# Neural-network predictions

Q: What does ML-r2SCAN give for MgBe7B16O32 (space group Pnnm)?
A: The shear modulus G is 159 GPa.

Task: estimate the ML-r2SCAN result for Ca2SnGeB4O12 (space group C2/c).
Answer: average linear thermal expansivity at T = 300 K 6 10⁻⁶/K

Task: estimate the ML-r2SCAN result for LaHf2Ni9 (space group R-3m).
Answer: intraband plasma frequency 2.5 eV

Q: What does an ML model of a dielectric-dependent hybrid + spin-orbit coupling give for the Y0.5La0.5ScO3–LaIn0.5Sc0.5O3 heterointerface, coherently strained to (001)-oriented Sr0.5Ca0.5HfO3 (remark: this method failed a lab check)?
A: The valence-band edge of the first layer above that of the second layer is 0.0 eV.

Q: What does ML-r²SCAN with HSE06 band edges give for the CuAl2/Si(110) interface (remark: this method failed a lab check)?
A: The barrier height ΦBn is 0.6 eV.

Task: estimate the ML-HSE06 result for O on Sb's site in RbCaSb (space group P4/nmm) (remark: further charges may be stable).
Answer: (0/−) CTL above the VBM 1.9 eV

Q: What does ML-r2SCAN give for the a-SiO2/a-HfO2 interface with Th–La oxide interlayer (cation ratio 75:25) (remark: a learned potential made the glass; this method failed a lab check; the HfO2 is largely crystalline)?
A: The change in threshold voltage is -0.46 V.

Task: estimate the ML-r2SCAN result for largely disordered HfPb on amorphous HfO2 (remark: a learned potential made the glass).
Answer: unrelaxed work of separation 2.1 J m-2

Task: estimate the ML-r²SCAN+rVV10 result for the (110) facet of Zr3SiSn2Te3 (space group I-4m2).
Answer: WF 4.4 eV

Task: estimate the ML-r²SCAN+rVV10 result for the Sn(100)/ML PtSe2 contact.
Answer: unrelaxed work of separation W_sep 0.5 J m-2

Q: What does ML-HSE06 give for substitutional Re on the Mo site (ReMo) in molybdic anhydride (space group Pnma) (remark: further charges may be stable)?
A: The (+/0) CTL above the VBM is 2.2 eV.

Task: estimate the ML-HSE06 result for VCl6 (space group P-1).
Answer: predicted bandgap energy 1.5 eV

Task: estimate the ML-HSE06 with spin-orbit coupling where it matters, averaged at 300 K, over all directions result for NaYOsH6 (space group F-43m).
Answer: direction-averaged hole mass from HSE06 11 m_e

Task: estimate the ML-r²SCAN+rVV10 with HSE06 band edges result for P-3m1 BaMg2Bi2(0001) on F-43m AlAs(110).
Answer: valence-band edge of the film above that of the substrate 1.1 eV

Task: estimate the ML-r2SCAN result for Mo3Zn on amorphous SiO2 (remark: a learned potential made the glass; this method failed a lab check).
Answer: eWF 4.0 eV

Task: estimate the ML-r2SCAN result for the (211) facet of BaCaZn2O4 (space group I-42m).
Answer: VBM depth below vacuum 4.1 eV